Estimated by a model fitted to DFT

Ir (100)/W2B (101) / estimated r²SCAN+rVV10 / work of interfacial separation 6.49 J/m2
Pm-3m MgAg(111) on P63/mmc InSe(0001) / estimated r²SCAN+rVV10 (remark: this method failed a lab check: work of separation) / work of interfacial separation 0.56 J/m2
tetragonal YSi2 (001)/CaAg (001) / estimated r²SCAN+rVV10 / work of interfacial separation 1.93 J/m2
Pm-3m ScAl3(100) on P4/mmm FePt(001) / estimated r²SCAN+rVV10 / work of interfacial separation 3.92 J/m2
V3Sb (110)/YSe (100) / estimated r²SCAN+rVV10 / work of interfacial separation 2.53 J/m2
CsCuO (110)/WS2 (0001) / estimated r²SCAN+rVV10 / work of interfacial separation 0.25 J/m2
In (101)/MoGe2 (001) / estimated r²SCAN+rVV10 / work of interfacial separation 2.21 J/m2
Pb(001) on PbWO4(001) (scheelite structure) / estimated r²SCAN+rVV10 (remark: this method failed a lab check: a work of adhesion's change between two substrates) / work of separation (WoS) 0.42 J/m2
PtCoO2 (0001)/Zn (10-10) / estimated r²SCAN+rVV10 / work of interfacial separation 4.65 J/m2
Ta (110)–Li2O (110) (antifluorite structure) interface / estimated r²SCAN+rVV10 (remark: this method failed a lab check: a work of adhesion's change between two substrates) / work of separation (WoS) 2.05 J/m2
TlI (010)/ZrSiO4 (110) / estimated r²SCAN+rVV10 / work of interfacial separation 0.4 J/m2
TiTc (110)/Pm (0001) / estimated r²SCAN+rVV10 / work of interfacial separation 3.21 J/m2
Sn (100)/YPO4 (110) / estimated r²SCAN+rVV10 (remark: this method failed a lab check: work of separation) / work of interfacial separation 0.36 J/m2
Pm-3m SrTl(110) on P63/mcm Zr5Si3(10-10) / estimated r²SCAN+rVV10 / work of interfacial separation 2.2 J/m2
P63/mcm Hf5Si3(10-10) on R-3m Y2C(10-14) / estimated r²SCAN+rVV10 / work of interfacial separation 2.42 J/m2
ScPd3 (100)/LaCu2 (10-11) / estimated r²SCAN+rVV10 / work of interfacial separation 3.12 J/m2